# Predictions of a model fitted to DFT for materials that may not exist (not simulated directly)

We ran ML-r²SCAN + spin-orbit coupling on AgPO3 (P21/c) and found that its valence spin splitting coefficient α is 0.0000 eV Å. When monoclinic BaCuBiOSe₂ (P2₁/m, No. 11) is calculated with ML-HSE06, the predicted least direct gap is 1.87 eV. We ran ML-r²SCAN+U shifted to the HSE06 gap on monoclinic CsCoAs₂O₇ (P2₁/c, No. 14) and found that its predicted onset above band gap is 0.058 eV. We ran ML-r2SCAN on orthorhombic WCo₄Ge (Imma, No. 74) and found that its density is 11.4 g/cm³.